compound, symmetry, system, theory, remark, result
non-crystalline zinc phosphorus indium oxide (Zn0.51P0.29In0.2O1.535), -, -, ML-r²SCAN+rVV10, a learned potential made the glass, formation energy E_f -2.0 eV atom⁻¹
Na2ScGaBr6, "R3, #146", -, ML-r²SCAN+rVV10, -, effective mass of holes 1.8 m0
V2MoSe2S4, P3m1, (10-13) surface, ML-r²SCAN+rVV10, -, work function 5.4 eV
BeAlSiO3N, "P2_1/m, #11", -, ML-r²SCAN, -, bulk modulus K 185 GPa
Si3Ge(110) [P-4m2] [diamond structure (100)]/TlI3(0001) [R-3] heterointerface, -, -, ML-r²SCAN+rVV10 with HSE06 band edges, -, VBM of Si3Ge relative to TlI3 0.7 eV
"non-crystalline Te-Nb-As (34 at.% Nb and 6 at.% As, balance Te)", -, -, ML-r²SCAN+rVV10, a learned potential made the glass, mass per unit volume 5.8 g/cm³
P21212 Pd7Se4(100) on F-43m CdTe(110), -, -, ML-r²SCAN+rVV10 with HSE06 band edges, this method failed a lab check, Schottky barrier height for electrons 0.5 eV
Sc6Ag2CO, Fm-3m, -, ML-HSE, -, estimated energy gap 0.0 eV
Ir3AsSe7, "R3, #146", (0001) slab, an ML model of the study of adsorption in HSE06 (starting from r²SCAN+rVV10's structures), -, HSE06-calculated sulfur adsorption energy ΔE_S -0.3 eV
"CdSe(110) [F-43m]/PtO2(100) [Pnnm] heterointerface, fit 2", -, -, ML-r²SCAN+rVV10 with HSE06 band edges, -, VBM of CdSe relative to PtO2 0.3 eV
HfIr3/GaSb(001) stack, -, -, ML-r²SCAN, -, areal energy density of the interface 0.9 J m⁻²
CuZn2AlS4, "I-4, #82", -, ML-r²SCAN and r²SCAN+rVV10, -, high-frequency dielectric constant 5.8
Tl4S3, "P2_1/c, #14", "(110) slab, from the bulk band edges", ML-r²SCAN+rVV10, -, E_vac − E_VBM 4.6 eV
WPt5, "Cmmm, #65", "neutral W vacancy (V_{W}), W-rich", ML-r²SCAN, -, formation enthalpy 0.8 eV
TiPd5Hg2, Immm, -, ML-r²SCAN, -, estimated energy gap 0.0 eV
amorphous Se80Ba20 oxynitride with 48% N, -, -, ML-r²SCAN, a learned potential made the glass, static dielectric constant 11